Estimated by a model fitted to DFT

wurtzite ZnO, 1NN complex of the C_Zn substitutional defect with a single Ag atom replacing Zn; ML-predicted HSE06; binding energy (positive if they attract) (Ag_Zn(-1) + C_Zn(+2) → Ag_Zn–C_Zn(+1)): 1.51 eV
zinc-blende GaP, nearest-neighbor pair of Li replacing a Ga atom and Ba replacing a Ga atom; ML-estimated HSE06; complex binding energy for total charge +1: 1.34 eV
α-Al2O3, As_Al substitutional defect with substitutional Zr on the Al site as its nearest neighbour; estimated HSE06; E_B (neutral): 1.27 eV
diamond-cubic Ge, Sn_Ge-F_i complex; ML-estimated HSE06; neutral binding energy: -0.01 eV
diamond cubic Si (Fd-3m), one Co atom in an interstitial position in the first coordination shell of interstitial Li; ML-predicted HSE06; binding energy (positive if they attract) (Fermi level at mid-gap): -0.28 eV
wurtzite GaN (P63mc), Ca_Ga-Y_Ga pair; ML-predicted HSE06; E_B (neutral): -0.01 eV
monoclinic HfO2, 1NN complex of substitutional Fe on the Hf site with interstitial K; estimated HSE06; charge-neutral pair binding energy: 5.19 eV
α-SnO, Mn substituting for Sn beside an Al_Sn substitution; estimated HSE06; binding energy (positive if they attract) (Al_Sn(0) + Mn_Sn(0) → Al_Sn–Mn_Sn(0)): 0.34 eV
bulk 2H-WSe2, V_Se-W_i pair; surrogate HSE06; charge-conserving binding energy for v_Se(0) + W_i(+1) → v_Se–W_i(+1): 1.91 eV
4H-SiC, Re_Si-H_i pair; ML-HSE06; binding energy when E_F lies at the conduction band's bottom: 0.47 eV
zinc-blende BAs, F_As substitutional defect and one F atom in place of a host As atom on neighbouring sites; surrogate HSE06; E_B (neutral): 1.67 eV
α-quartz SiO2, fluorine at an oxygen site beside barium substituting for silicon; surrogate HSE06; complex binding energy, Ba_Si(+1) + F_O(+1) → Ba_Si–F_O(+2): 1.74 eV
rock-salt MgO, O monovacancy and F at a site normally held by O on neighbouring sites; ML-HSE06; energy released by the reaction F_O(+1) + v_O(0) + e⁻ → F_O–v_O(0): 0.16 eV
β-Ga2O3, nearest-neighbour pair of the As_O substitutional defect and a single Mo atom replacing Ga; surrogate HSE06; stabilization energy of the pair in As_O(+3) + Mo_Ga(+2) → As_O–Mo_Ga(+5): -1.33 eV
HfSiO4 (I41/amd), nearest-neighbour configuration of Na on the Hf sublattice and a single Co interstitial; estimated HSE06; neutral complex dissociation energy: 9.35 eV
tetragonal SrTiO3, Be_Sr-K_Ti complex; ML-HSE06; fixed-charge binding energy (q = +1): 1.35 eV
zinc-blende InP, single Sn atom replacing In as a nearest neighbour of substitutional W on the In site; surrogate HSE06; stabilization energy of the pair in Sn_In(+1) + W_In(+2) → Sn_In–W_In(+3): -0.54 eV
C (Fd-3m), Se_C-F_i complex; surrogate HSE06; pair binding energy for a Fermi level at mid-gap: 2.41 eV
In0.5Ga0.5As, with In and Ga in alternate (001) planes (the real alloy is mostly random), Mg_Ga-S_As pair; surrogate HSE06; binding energy (positive if they attract) (Mg_Ga(-1) + S_As(+1) → Mg_Ga–S_As(0)): 0.73 eV
wurtzite AlN, Mn atom occupying an Al site paired with Zr at an Al site; ML-estimated HSE06; stabilization energy of the pair in Mn_Al(0) + Zr_Al(+1) → Mn_Al–Zr_Al(+1): 0.22 eV
cuprite Cu2O, complex of F substituting for O and the O vacancy at nearest-neighbour separation; surrogate HSE06; fixed-charge binding energy (q = -1): -0.05 eV
β-Si3N4, Lu on Si's site next to Lu on Si's site; ML-estimated HSE06; binding energy of the neutral pair: 0.45 eV
rutile TiO2, V_Ti defect and the Sb-on-Ti substitution side by side; estimated HSE06; fixed-charge binding energy for Sb_Ti(+1) + v_Ti(0) → Sb_Ti–v_Ti(+1): 0.14 eV
Hf0.5Zr0.5O2 in hafnia's polar orthorhombic form, with Hf and Zr in alternate (001) planes, one W atom in place of a host Hf atom next to one As atom in place of a host Hf atom; ML-predicted HSE06; binding energy (positive if they attract) (between neutral defects): 0.78 eV
bulk hexagonal BN, interstitial H immediately neighbouring Li at an interstitial site; ML-estimated HSE06; energy gain upon H_i(+1) + Li_i(+1) → H_i–Li_i(+2): -0.98 eV
m-ZrO2, single C interstitial with F at an interstitial site as its nearest neighbour; estimated HSE06; binding energy when E_F lies at the conduction band's bottom: 0 eV
InGaZnO4 (P2/m), Al replacing a Ga atom next to Zr replacing a Zn atom, an ordered alloy; surrogate HSE06; binding energy for Al_Ga(0) + Zr_Zn(+2) → Al_Ga–Zr_Zn(+2): 0.07 eV
rutile GeO2 (P42/mnm), Li_i interstitial beside Cd substituting for Ge; ML-predicted HSE06; complex binding energy, Cd_Ge(-2) + Li_i(+1) → Cd_Ge–Li_i(-1): 1.11 eV
rhombohedral LaAlO3, substitutional Si on the La site as a nearest neighbour of a single Zn atom replacing Al; ML-predicted HSE06; pair binding energy (Si_La(+1) + Zn_Al(-1) → Si_La–Zn_Al(0)): 0.5 eV
zircon (ZrSiO4), chromium atom at an interstitial site beside substitutional nitrogen on the oxygen sublattice; ML-estimated HSE06; binding energy evaluated at mid-gap: 1.84 eV
rutile SnO2, Be on Sn's site next to a vacancy of Sn; ML-HSE06; pair binding energy for a Fermi level at the valence band's top: 1.98 eV
zinc-blende GaAs (F-43m), tantalum atom occupying a gallium site beside an arsenic atom occupying a gallium site; surrogate HSE06; binding energy (positive if they attract) (As_Ga(0) + Ta_Ga(0) → As_Ga–Ta_Ga(0)): 0.37 eV